BLiMgTi (space group F$\bar{4}$3m, no. 216), (110) facet by an ML model of the study of adsorption in HSE06 (starting from r2SCAN's structures) => adsorption energy E$_{ads}$ of S at the HSE06 level -3.19 eV
LaOF(100)/Ca$_3$BiN(110) junction by ML-r2SCAN+rVV10 with HSE06 band edges => barrier height for holes going from LaOF to Ca$_3$BiN -4.53 eV